Surrogate-model predictions

According to ML-predicted HSE06, Cd on B's site next to N on B's site in h-BN (P63/mmc) (remark: shallow levels aren't counted) has a +1/0 thermodynamic level (from VBM) of 1.56 eV.

At the ML-predicted HSE06 level, the N_O-Y_Hf pair in Hf0.5Zr0.5O2 in hafnia's polar orthorhombic form, with Hf and Zr in alternate (001) planes (remark: shallow levels aren't counted) shows a thermodynamic +1/0 level above the valence band of 1.98 eV.

According to estimated HSE06, a complex of Li at an interstitial site and C at a site normally held by Ga at nearest-neighbour separation in wurtzite GaN (P63mc) has a binding energy of the +2 complex of 0.32 eV.

According to ML-estimated HSE06, the Cl_O substitutional defect in the first coordination shell of a single Cu atom replacing Ge in rutile GeO2 has a binding energy for Cl_O(+1) + Cu_Ge(-1) → Cl_O–Cu_Ge(0) of 1.45 eV.